ML-r²SCAN+rVV10 gives Ta-terminated tungsten carbide-structured tantalum nitride (10−12) covered by niobium(110) (remark: this method failed a lab check) a wetting angle of 52 degrees.
ML-r²SCAN+rVV10 with HSE06 band edges gives a cubic copper(111) contact to trigonal BaMg2As2(10-11), lattice match 3 (remark: this method failed a lab check) a p-type Schottky barrier of 1.20 eV.